## monolayer MoTe2 on Nb2CS2
ML-r2SCAN+rVV10 with HSE06 band edges results
remark: this method failed a lab check
n-type barrier height: 1.4 eV

## monoclinic BO₂ (001) in P2₁/m
ML-r2SCAN+rVV10 results
E_vac − E_VBM: 8.3 eV

## cubic Ga₃Er₃Sb₄ in I-43d
ML-r2SCAN meta-GGA results
remark: without LO-TO splitting
maximum zone-center phonon frequency (no LO-TO splitting): 199 cm⁻¹

## triclinic Cu₁₈Ga₂Al₂Nb₃Ta₃S₃₀ in P-1
ML-r2SCAN meta-GGA results
compression modulus: 38 GPa

## rhombohedral InZn₂Au₄Mg in R-3m
ML-r2SCAN meta-GGA results
compression modulus: 105 GPa

## hexagonal Rh₃SmSi₂ in P6/mmm
ML-r2SCAN meta-GGA results
remark: 4f levels left out
predicted E_g: 0.0 eV

## a-SiO₂/vanadium oxide/a-HfO₂ heterostructure
ML-r2SCAN meta-GGA results
remark: a learned potential made the glass; this method failed a lab check; the HfO2 is largely crystalline
Vth change: -0.23 V

## CsScMo2O8 in P-3m1, F on O's site, in the growth that favours it most
ML-r2SCAN with HSE06 band edges results
remark: further charges may be stable
E_form (E_F at midgap): 0.1 eV

## monoclinic BaCs₂As₂O₇ (10-1) in C2/c
ML-r2SCAN+rVV10 results
surface energy γ: 0.5 J/m²

## amorphous Sn50Al35In15 oxide
ML-r2SCAN meta-GGA results
remark: a learned potential made the glass
ε_s: 13

## trigonal CaS₂O₆F₂ in P-3
ML-r2SCAN+rVV10 results
hole mass: 9 m_0

## junction between HgₓMg₁₋ₓTe (x = 0.5625) and InₓAl₁₋ₓSb (x = 0.8125), coherently strained to (001)-oriented CdTe
ML-HSE06 with spin–orbit coupling results
remark: this method failed a lab check
ΔE_c (second layer relative to the first layer): 0.0 eV

## hexagonal Ga₂₇Ba₂Si₄ in P6₃mc
ML-r2SCAN meta-GGA results
intraband plasma frequency: 3.5 eV

## triclinic C₁₅H₁₅N₃F₃S in P-1
ML-r2SCAN+rVV10 results
hole mass: 11 m_0

## tetragonal SnIn₄Mg₁₅ in P4/mmm
ML-DFT (PBEsol) results
compression modulus: 44 GPa

## NbMg on amorphous SiO2
ML-r2SCAN meta-GGA results
remark: a learned potential made the glass
unrelaxed work of adhesion: 1.3 J/m²

## orthorhombic lead(II) oxide (001) in Cmce, from the bulk band edges
ML-HSE06 hybrid DFT results
E_vac − E_VBM: 5.3 eV

## monoclinic Bi₄AsP₃O₁₆ in P2₁/m
ML-r2SCAN meta-GGA results
hole mass: 2.6 m_0

## NbAs (001) on a Sb₂S₃ (100) substrate
ML-r2SCAN+rVV10 with HSE06 band edges results
remark: this method failed a lab check
n-type barrier height: 0.9 eV

## a-Nd₀.₅Zr₀.₅O₁.₅N₀.₁₇/Si gate stack
ML-r2SCAN with hybrid band edges results
remark: a learned potential made the glass; this method failed a lab check; 4f levels left out
ΔE_c (insulator relative to the semiconductor): 1.4 eV

## a-S₃₇Ge₃₃Se₃₀
ML-r2SCAN+D3 results
remark: a learned potential made the glass
predicted E_g excluding tail states: 2.0 eV

## a-Te₆₄Ge₂₂Si₁₄
ML-HSE06 hybrid DFT results
remark: a learned potential made the glass
predicted E_g excluding tail states: 1.4 eV

## orthorhombic Ni₅Co₆Fe₃Ta in Amm2, neutral Ni vacancy, nickel chemical potential at its upper limit
ML-r2SCAN meta-GGA results
formation energy: 1.6 eV

## orthorhombic potassium magnesium hydride in Pnma, T/K = 300
ML-r2SCAN meta-GGA results
lattice thermal conductivity κ_l in the absence of isotopic disorder: 6 W/(m K)

## monoclinic BiAlB₂O₆ in C2
ML-HSE06 hybrid DFT results
predicted E_g: 5.6 eV

## orthorhombic AlPt₂Na (011) in Cmcm
ML-r2SCAN+rVV10 results
work function Φ: 3.7 eV

## rhombohedral Be₄Pd₅P (0001) in R-3m
ML-BEEF-vdW, on RPBE's structures results
E_ads(H) from BEEF-vdW: -0.1 eV

## monoclinic ordered Sc₀.₁₂₅Al₀.₈₇₅N in Cm
ML-r2SCAN+rVV10 results
compression modulus: 203 GPa

## tetragonal Zn₂LiK₂HSe₄ in I-4m2, T/K = 300
ML-r2SCAN meta-GGA results
lattice thermal conductivity κ_l in the absence of isotopic disorder: 1.4 W/(m K)

## tetragonal Rh₂Cr₂N in P4/mmm
ML-r2SCAN meta-GGA results
compression modulus: 214 GPa

## junction between Zn₀.₈₁₂₅Mg₀.₁₈₇₅S₀.₁₈₇₅Se₀.₈₁₂₅ and AlₓGa₁₋ₓAs (x = 0.4375), coherently strained to (001)-oriented ZnSe
ML-HSE06 with spin–orbit coupling results
remark: this method failed a lab check
ΔE_v (first layer relative to the second layer): -1.0 eV

## orthorhombic KF₃ in Pnma
ML-HSE06 hybrid DFT results
predicted E_g: 4.5 eV